TiPb2O3 (Cm, No. 8) by ML-r2SCAN+U+rVV10 -> formation energy -2.04 eV per atom
Sn6Cu14Fe9Al10Nb (I4mm, No. 107) by ML-r2SCAN -> formation energy -0.09 eV per atom
Ba4BiAuGa6Se10S6 (Pm) by ML-r2SCAN -> electronic permittivity by r2SCAN 6.60
a-In17Ge25Se58 (at.%) by ML-r2SCAN+rVV10 (remark: a learned potential made the glass) -> formation energy -0.34 eV/atom
a-As14S86 (at.%) by ML-r2SCAN+rVV10 (remark: a learned potential made the glass) -> density 2.33 g/cm³
a-(TiO2)0.611(Ga2O3)0.285(La2O3)0.104 by ML-r2SCAN with HSE06's shift (remark: a learned potential made the glass; this method failed a lab check) -> predicted Tauc gap 4.37 eV
Rh(001) on W2C(101) (ζ-Fe2N structure) by ML-r2SCAN+rVV10 (remark: this method failed a lab check) -> work of separation 4.94 J/m²
Ag3Lu2Na3I12 (C2, No. 5) by ML-HSE06 -> predicted band gap 3.79 eV
a-(HfO2)0.895(Nb2O5)0.105 by ML-r2SCAN (remark: a learned potential made the glass) -> static dielectric constant 20.1
CoMnO3(311) surface (C2/c, No. 15) by an ML model of the study of adsorption in HSE06+D4 (starting from r2SCAN's structures) -> adsorption energy of OH by HSE06+D4 0.38 eV
FeCr14VTh5Gd (P3m1, No. 156) by ML-r2SCAN -> predicted band gap 0.00 eV
bilayer LuCl(OLi)2 (space group 62) by ML-r2SCAN+rVV10 (remark: this method failed a lab check) -> work of separation 0.395 J/m²
amorphous Nb65Si11P24 alloy (at.%) by ML-r2SCAN (remark: a learned potential made the glass) -> formation energy -0.56 eV/atom
Tm2Hf2O7/InAs heterojunction by ML-r2SCAN with hybrid band edges (remark: a learned potential made the glass; this method failed a lab check; 4f levels left out) -> electron barrier 3.41 eV
Ga2Ag4Ca (P4_2/mnm, No. 136) by ML-r2SCAN -> bulk modulus 78 GPa
amorphous Ti46Ta36Co18 oxide by ML-r2SCAN with HSE06's shift (remark: a learned potential made the glass; this method failed a lab check) -> predicted Tauc gap 4.15 eV
W2InScO8 (P-3m1, No. 164), at 300 K by ML-r2SCAN+U -> isotopically pure lattice thermal conductivity 0.98 W/(m K)
Au8Ag4Ta9 (P6_3/m, No. 176) by ML-r2SCAN -> predicted band gap 0.00 eV
Ta2N(10-10) on a tetragonal BaTiO3(100) substrate by ML-r2SCAN+rVV10 with HSE06 band edges (remark: this method failed a lab check) -> electron barrier 0.17 eV
phosphorene monolayer/Ru(11-20) interface by ML-r2SCAN+rVV10 with HSE06 band edges (remark: this method failed a lab check) -> electron barrier 0.68 eV
phosphorene monolayer/Ti(0001) interface by ML-r2SCAN+rVV10 with HSE06 band edges (remark: this method failed a lab check) -> electron barrier 0.84 eV
Au3Pd4GdO12 (P-31m, No. 162) by ML-r2SCAN -> shear modulus 46.1 GPa
Mg2CaN2 (P-3m1, No. 164), missing Mg atom, in the growth that favours it most by ML-r2SCAN with HSE06 band edges (remark: further charges may be stable) -> formation energy with Fermi level in mid gap 1.98 eV
amorphous W55Ca37Ni8 alloy (at.%) by ML-r2SCAN (remark: a learned potential made the glass) -> formation energy 0.44 eV/atom
Nb2SrO4 (P-1, No. 2) by ML-r2SCAN -> mean lattice thermal conductivity with one isotope of each element at 300 K by the Boltzmann equation in r2SCAN 16.2 W/(m K)
Mg2SCl2(10-11) surface (P-3m1, No. 164) by ML-r2SCAN -> ionization potential 6.76 eV
Hf2Ga3 on InAs(110) by ML-r2SCAN -> interface energy 0.73 J/m²
amorphous Co64Fe17B19 alloy (at.%) by ML-r2SCAN (remark: a learned potential made the glass) -> formation energy 0.02 eV/atom
La2Cu2Tl (P4/mbm), (100) surface by ML-r2SCAN -> work function 3.10 eV
Ge2VO2(01-11) surface (P-3m1, No. 164) by ML-r2SCAN -> surface energy 0.52 J/m²
GaAuMoTi (Pmmm, No. 47) by ML-r2SCAN -> shear modulus 66 GPa
CaWO4(101)/PtSn(10-11) interface by ML-r2SCAN+rVV10 (remark: this method failed a lab check) -> work of separation 0.85 J/m²